{"formula": "C20H40N4P2", "sg": "P-1, #2", "xc": "ML-r2SCAN+rVV10", "effective mass of a hole (m*h) [m0]": 8}